Surrogate-model predictions

Within ML-estimated r2SCAN+rVV10, Fd-3m ScNi2(110) on P42/mnm V8N(100) is found to have a work of separation W_sep of 4.8 J/m².
Within ML-estimated r2SCAN+rVV10, fcc Pd (110) grown on trigonal Pr2O2Se (01-11) (remark: this method failed a lab check: work of separation) is found to have a work of separation W_sep of 1.8 J/m².
Within ML-estimated r2SCAN+rVV10, Zn (0001) in contact with Ca-terminated CaSnO3 (010) (remark: this method failed a lab check: a work of adhesion's change between two substrates) is found to have a work of separation W_sep of 0.9 J/m².
Within ML-estimated r2SCAN+rVV10, bcc W (111) grown on MAX-phase Zr2InN (0001) is found to have a work of separation W_sep of 4.1 J/m².